formula; symmetry; method; result
AsF5; C2/c; ML-r2SCAN+rVV10; bulk over shear modulus 1.68
CeNb2N4; Pnma; ML-DFT-r2SCAN; density 7.46 g/cm³
CaIBr; C2/m; ML-DFT-HSE06; predicted band gap with spin-orbit coupling 4.73 eV
Ba2CaB18; P3m1; ML-DFT-r2SCAN; Young's modulus 311 GPa
MgMnAu6; C2/m; ML-DFT-r2SCAN; rms Fermi velocity 9.0 ×10⁵ m/s
Li4MnF6; Cmcm; ML-r2SCAN+U shifted to the HSE06 gap; efficiency of an ideal solar cell 0.5 μm thick by direct absorption 0.0 %
Sc3Ni4Al7; C2/m; ML-DFT-r2SCAN; interband ε2 (1 eV) 44.5
Cs2ThIBr5; I4mm; ML-r2SCAN+rVV10; electron mass (in the ab plane) 9.4 m_e
Ni2SnTe3; P-3m1; ML-r2SCAN+rVV10; resistivity times mean free path 17.2 ×10⁻¹⁶ Ω m²
Sr6Se5S; C2/m; ML-r2SCAN+rVV10; vibrational free energy (50 K) 22.9 meV/atom
Zr4BC3; P6_3/mmc; ML-DFT-r2SCAN; volume 13.5 Å³/atom
BaNiPtTe2; I-4m2; ML-DFT-r2SCAN; resistivity times mean free path 26.2 ×10⁻¹⁶ Ω m²
Ca(100) on top of LaSe(100); -; ML-r2SCAN+rVV10; contact potential 0.53 eV
Sr3In6Ga5As3Se15; Pmm2; ML-DFT-r2SCAN; largest longitudinal e 0.25 C/m²
Na3Tl(PO4)2; C2/m; ML-r2SCAN shifted to the HSE06 gap; predicted onset above band gap 0.723 eV
Sr2MgHfS5; Cmc21; ML-DFT-r2SCAN; largest clamped film e31f 0.358 C/m²